Values estimated by a neural network for known or invented materials.

With ML-r2SCAN+rVV10, we obtain for KLaS2 (C2) a hole effective mass mp* of 1.8 mₑ.

Calculations on RbNaInSn2Cl7 (#160) with ML-r2SCAN+rVV10 yield a hole effective mass mp* of 1.0 mₑ.

Calculations on ordered CdSe0.2S0.8 (#160) with ML-HSE06 with spin-orbit coupling where it matters, averaged at 300 K yield a HSE06 mean hole effective mass mh* of 0.9 mₑ.

Calculations on MgB6O10 (Cm) with ML-r2SCAN yield a hole effective mass mp* of 6 mₑ.

Calculations on Li2BeI4 (Pnma) with ML-r2SCAN+rVV10 yield a hole effective mass mp* of 1.5 mₑ.

With ML-r2SCAN+rVV10, we obtain for TiBr4 (P21/c) a hole effective mass mp* of 6 mₑ.

With ML-HSE06 with spin-orbit coupling where it matters, averaged at 300 K, we obtain for RaCuTeGa (#14) a HSE06 mean hole effective mass mh* of 0.5 mₑ.

With ML-r2SCAN+rVV10, we obtain for RbHIBr (#6) a hole effective mass mp* of 1.7 mₑ.

Calculations on HfSnSi2O7 (C2) with ML-r2SCAN yield a hole effective mass mp* of 3.0 mₑ.

With ML-r2SCAN, we obtain for Cs2PbTa2O7 (Imm2) a hole effective mass mp* of 1.9 mₑ.

Calculations on CaLaAlSnO6 (#7) with ML-r2SCAN+U yield a hole effective mass mp* of 3.2 mₑ.

With ML-r2SCAN+rVV10, we obtain for Ra4In2S7 (#113) a hole effective mass mp* of 3.1 mₑ.

With ML-r2SCAN+U, we obtain for NiZr2O5 (Pnma) a hole effective mass mp* of 4 mₑ.

Calculations on Ba3Sr2CuO6 (#12) with ML-r2SCAN yield a hole effective mass mp* of 5 mₑ.

With ML-r2SCAN+rVV10, we obtain for SnGe2S3 (#156) a hole effective mass mp* of 0.3 mₑ.

With ML-r2SCAN+U, we obtain for K9Fe5CoAs4O23 (#2) a hole effective mass mp* of 23 mₑ.